ML-HSE06 on a learned potential's paths gives Sn migration by the vacancy mechanism in SnSiS3 (P21/c) (charge: 1, path: the easiest) a migration barrier of 1.00 eV.
ML-r2SCAN on a learned potential's paths predicts that Na vacancy diffusion in Na2Nb8O21 (C2/m) (ion charge: 1, path: the easiest) has a migration barrier of 1.17 eV.
ML-r2SCAN on a learned potential's paths gives Ta vacancy diffusion in BaAg2Ta2O7 (I4/mmm) (ion charge: 2, path: the easiest) a migration barrier of 2.99 eV.
ML-r2SCAN+rVV10 on a learned potential's paths gives migration of the Y interstitial in yttrium sesquitelluride (Fddd) (ion charge: 3, path: the easiest) a migration barrier of 1.98 eV.
ML-HSE06 on a learned potential's paths predicts that migration of the Al interstitial in ScAl3As4 (P-43m) (ion charge: 3, path: the easiest) has a migration barrier of 1.02 eV.
ML-r2SCAN on a learned potential's paths predicts that Ge migration by the interstitial mechanism in Sc6Sn2Ge (C2/m) (path: the easiest) has a migration barrier of 1.11 eV.
ML-r2SCAN on a learned potential's paths predicts that migration of the Ga interstitial in Ga8PbC7 (F-43m) (ion charge: 3, path: the easiest) has a migration barrier of 0.84 eV.
ML-r2SCAN on a learned potential's paths predicts that Mn vacancy diffusion in dimanganese boride (I4/mcm) (path: the easiest) has a migration barrier of 1.72 eV.
ML-r2SCAN on a learned potential's paths predicts that O migration by the vacancy mechanism in HfZrO4 (P21) (charge: -2, path: the easiest) has a migration barrier of 0.63 eV.
ML-r2SCAN on a learned potential's paths predicts that O vacancy diffusion in BaY2TiO6 (Pnma) (ion charge: -2, path: the easiest) has a migration barrier of 0.56 eV.
ML-HSE06 on a learned potential's paths predicts that Cd vacancy diffusion in HgCd2O3 (R-3m) (ion charge: 2, path: the easiest) has a migration barrier of 0.82 eV.
ML-r2SCAN on a learned potential's paths gives Rh migration by the vacancy mechanism in CaMnRh (P4/nmm) (path: the easiest) a migration barrier of 1.73 eV.
ML-HSE06 on a learned potential's paths predicts that Tl migration by the vacancy mechanism in MgMnAl3Tl3Se8 (I-42d) (charge: 1, path: the easiest) has a migration barrier of 0.59 eV.
ML-HSE06 on a learned potential's paths gives O vacancy diffusion in double perovskite barium nickel tungstate (ion charge: -2, path: the easiest) a migration barrier of 1.43 eV.
ML-r2SCAN on a learned potential's paths gives migration of the Ni interstitial in Ni3AlO6 (P21/m) (ion charge: 2, path: the easiest) a migration barrier of 0.69 eV.
ML-r2SCAN on a learned potential's paths predicts that Nb vacancy diffusion in A15 Nb3In (path: the easiest) has a migration barrier of 0.53 eV.
ML-r2SCAN on a learned potential's paths predicts that Ca vacancy diffusion in calcium zirconium oxide (Pbam) (ion charge: 2, path: the easiest) has a migration barrier of 2.47 eV.
ML-r2SCAN on a learned potential's paths predicts that migration of the O interstitial in SrMgIn2O5 (P21) (path: the easiest) has a migration barrier of 0.94 eV.
ML-r2SCAN on a learned potential's paths predicts that Ga vacancy diffusion in gallium vanadate (Cmcm) (ion charge: 3, path: the easiest) has a migration barrier of 1.84 eV.
ML-r2SCAN on a learned potential's paths gives Fe migration by the vacancy mechanism in Fe3Al2 (P4132) (path: the easiest) a migration barrier of 0.99 eV.
ML-r2SCAN on a learned potential's paths gives migration of the Se interstitial in Zr5CsSe (P4/mmm) (path: the easiest) a migration barrier of 1.27 eV.
ML-r2SCAN on a learned potential's paths gives Na migration by the vacancy mechanism in Na7NbP4 (Pmn21) (charge: 2, path: the easiest) a migration barrier of 0.33 eV.
ML-r2SCAN+rVV10 on a learned potential's paths gives O vacancy diffusion in Bi3O2S3 (I4/mmm) (ion charge: -2, path: the easiest) a migration barrier of 0.40 eV.
ML-r2SCAN on a learned potential's paths gives Cd vacancy diffusion in Ba2Ca4Cd3Se6S3 (P2/c) (ion charge: 1, path: the easiest) a migration barrier of 1.19 eV.